Q: What does ML-r²SCAN give for Hf4Al21Zn3Pt9 (121) in I41/a?
A: The work function is 4.39 eV.

Task: estimate the ML-r²SCAN result for TmIn2Si2 (120) in P42/n.
Answer: work function 4.09 eV